## tetragonal Be5H2Se4 (I-4), at 300 kelvin
ML-r2SCAN+rVV10 results
frequency below which heat is carried (90%): 140 cm-1